Within ML-r²SCAN, CsAcMo₂O₈ (P3̄m1, #164) is found to have a mean electron mass of 2.23 m_e.